Compound & Symmetry & Functional & Remark & Predicted least direct gap with spin-orbit coupling [eV] \\
\hline
CsBr₂ & I4/mmm & ML-HSE06 hybrid DFT & - & 2.67 \\
La₂CaH₈ & Immm & ML-r2SCAN meta-GGA & - & 2.19 \\
NaIr(SeO4)2 & C2/m & ML-r2SCAN meta-GGA & - & 1.46 \\
CeKFr₂Cl₆ & P2₁/c & ML-r2SCAN+rVV10 & - & 1.59 \\
Rb3Ca2Mn2TlCl12 & I-42d & ML-r2SCAN+rVV10 & - & 3.86 \\
CaZnF₄ & C2/c & ML-r2SCAN meta-GGA & - & 5.84 \\
V₂Ta₂Ca₅SrO₁₆ & I4̄ & ML-r2SCAN meta-GGA & - & 3.47 \\
Cs2Ba3I8 & C2/m & ML-HSE06 hybrid DFT & - & 4.69 \\
TiZn₃Na₂P₄ & Cm & ML-r2SCAN meta-GGA & - & 0.77 \\
N₆I₂Se₄ & P2₁/c & ML-r2SCAN+rVV10 & - & 1.61 \\
Sc₁₂Ce₄Li₃Rb₉Se₃₂ & R3̄m & ML-HSE06 hybrid DFT & - & 1.45 \\
TlBrCl₄ & C2/c & ML-r2SCAN+rVV10 & - & 1.85 \\
HfHgAg₂I₄ & C2/m & ML-HSE06 hybrid DFT & - & 1.74 \\
GaCsOS & Cc & ML-HSE06 hybrid DFT & - & 4.36 \\
Sn₉AgIrK₄ & Fmm2 & ML-r2SCAN+rVV10 & - & 0.78 \\
AlCsSiO₄ & Pna2₁ & ML-HSE06 hybrid DFT & - & 6.36 \\
Rb₂GeBr₄ & P1̄ & ML-r2SCAN meta-GGA & - & 3.24 \\
Tl₂KCsF₄ & P2/m & ML-HSE06 hybrid DFT & - & 4.31 \\
MnPbAg₂Cl₆ & R3 & ML-r2SCAN+rVV10 & - & 2.87 \\
Ti₃Ca₂O₈ & P4₂/nnm & ML-HSE06 hybrid DFT & - & 3.98 \\
BiCaO₂Br & Cmcm & ML-HSE06 hybrid DFT & - & 4.18 \\
Ac2CdBr8 & C2/m & ML-r2SCAN+rVV10 & - & 3.40 \\
HgRb₂SbH & P2₁/m & ML-r2SCAN+rVV10 & - & 1.17 \\
YBiCo2Se5 & Cmcm & ML-HSE06 hybrid DFT & - & 1.51 \\
SnAg₂Na₂Te₄ & Fmm2 & ML-r2SCAN+rVV10 & - & 0.45 \\
Tm3Cu3Sb4 & I-43d & ML-r2SCAN meta-GGA & 4f levels left out & 0.51 \\
GaLaBa₂Te₅ & Cmc2₁ & ML-r2SCAN+rVV10 & - & 0.54 \\
Pb₂ClBrF₂ & I4̄m2 & ML-r2SCAN+rVV10 & - & 3.36 \\
Mg15OsSi16O48 & Cm & ML-HSE06 hybrid DFT & - & 3.60 \\
LaPoI & Pmmn & ML-HSE06 hybrid DFT & - & 1.64 \\
Sr2Ag2O3 & Fdd2 & ML-HSE06 hybrid DFT & - & 2.93 \\
BeSrI₄ & P2₁/m & ML-HSE06 hybrid DFT & - & 4.42 \\